Take the ML-estimated coefficient of linear thermal expansion of Ni1.8Zn0.2SiO4 to be 9.9 10⁻⁶/K.

material=Li3P2Ge2, property=ML-estimated linear expansion coefficient, value=24.0 10⁻⁶/K